Output of a DFT surrogate for materials that may not exist.

Ca2BTaO6 (space group P21/c)
functional: ML-hybrid DFT (HSE06)
ion-clamped dielectric constant: 3.78

In0.3125Al0.6875N/Al0.375Ga0.625N on Al0.0625Ga0.9375N(0001)
functional: ML-HSE06 + SOC
remark: this method failed a lab check
valence band offset of the first layer with respect to the second layer: 0.24 eV

a-Ta0.68Mg0.32O2.02
functional: ML-r2SCAN+rVV10
remark: a learned potential made the glass
tensile modulus: 102 GPa

CuMg2O3 (space group R3m)
functional: ML-r2SCAN+U
modulus of elasticity in shear: 78 GPa

Ba2FeV2O9(10-1) surface (space group P21/m)
functional: ML-r2SCAN+U
ionisation energy: 6.43 eV

Ir8As8Te3Se5(001) surface (space group P1)
functional: ML-DFT (r2SCAN)
surface energy per unit area: 1.13 J/m2

amorphous La70Al17Zr13 oxynitride with 16% N
functional: ML-DFT (r2SCAN)
remark: a learned potential made the glass
static dielectric constant: 24.6

Ge(001) with a ZrOs overlayer
functional: ML-DFT (r2SCAN)
areal energy density of the interface: 0.74 J/m2

amorphous Zr60Ta24Mg16
functional: ML-DFT (r2SCAN)
remark: a learned potential made the glass; the modulus is about 15% above a fully relaxed glass's
tensile modulus: 72 GPa

Ge2B6O9F3(CsO3) (space group P1)
functional: ML-r2SCAN+U+rVV10
ΔEf: -2.53 eV per atom

MoO2 (space group P63/mmc), Co-on-Mo substitution
functional: ML-hybrid DFT (HSE06)
remark: further charges may be stable
acceptor ionization energy (0/-): 0.62 eV

cubic InAs(110)/tetragonal AgAlSe2(101) junction
functional: ML-r2SCAN+rVV10 with HSE06 band edges
valence band offset of the film with respect to the substrate: 0.81 eV

ZnGa2TeS3 (space group P2/m)
functional: ML-r2SCAN+rVV10
hole effective mass: 0.68 m₀

a-Si0.53Ta0.47O2.23
functional: ML-DFT (r2SCAN)
remark: a learned potential made the glass
static dielectric constant: 8.5

Ca2ThNi2 (space group C2/m)
functional: ML-DFT (r2SCAN)
modulus of elasticity in shear: 17.4 GPa

Ir3Ni2 (space group I4/mmm), Ir migration by the interstitial mechanism, path: the easiest
functional: ML-r2SCAN on a learned potential's paths
diffusion barrier: 0.79 eV

Zn2Sn4C4N2O21 (space group Pm-3)
functional: ML-DFT (r2SCAN)
ion-clamped dielectric constant: 3.20

Hf7Ru6B8 (space group P6/m), interstitial B diffusion, path: the easiest
functional: ML-r2SCAN on a learned potential's paths
diffusion barrier: 0.86 eV

CuCdSiPSe2 (space group I-42d), (110) surface
functional: ML-r2SCAN+rVV10
surface energy per unit area: 0.68 J/m2

Ti3Ge (space group Pm-3n), Ti vacancy (V_Ti) diffusion, path: the easiest
functional: ML-r2SCAN on a learned potential's paths
diffusion barrier: 0.44 eV

SrAs (space group P-62m), O-on-As substitution
functional: ML-hybrid DFT (HSE06)
remark: further charges may be stable
acceptor ionization energy (0/-): 0.14 eV

CdPtO2(OH)2 (space group C2/m), Cd/Pt site exchange, charge: 0
functional: ML-DFT (r2SCAN)
formation energy of a close antisite pair: 2.15 eV

Sc3AgZn2 (space group P4/mmm), (102) surface
functional: ML-DFT (r2SCAN)
workfunction: 3.62 eV

Pd(001) on C(111) (diamond structure)
functional: ML-r2SCAN+rVV10 with HSE06 band edges
electron injection barrier: 3.92 eV

K2Mn4VBS7 (space group F222), temperature: 300
functional: ML-r2SCAN+rVV10
directionally averaged lattice thermal conductivity κl at 300 K for a monoisotopic composition (Peierls–Boltzmann equation, r2SCAN): 0.89 W/m·K

a-Hf0.34Sn0.27In0.26Al0.13O1.81
functional: ML-r2SCAN+rVV10
remark: a learned potential made the glass
tensile modulus: 131 GPa

Ho6NiTe2 (space group P-62m)
functional: ML-r2SCAN+rVV10
ΔEf: -0.80 eV per atom

TiO2 (space group Pca21), Al-on-Ti substitution
functional: ML-r2SCAN with HSE06 band edges
remark: further charges may be stable
acceptor ionization energy (0/-): 0.70 eV

AgIn4GaSe8 (space group P-42m)
functional: ML-r2SCAN+rVV10
remark: without LO-TO splitting
ω_max(Γ): 255 cm⁻¹

TlAlN2(001) surface (space group P-4m2), from the bulk band edges
functional: ML-hybrid DFT (HSE06)
ionisation energy: 4.91 eV

cubic YSb(100)/trigonal GaAsO4(01-12) interface
functional: ML-r2SCAN+rVV10 with HSE06 band edges
remark: this method failed a lab check
electron injection barrier: 0.90 eV

Sc3Nb4O12 (space group P1)
functional: ML-DFT (r2SCAN)
modulus of elasticity in shear: 81 GPa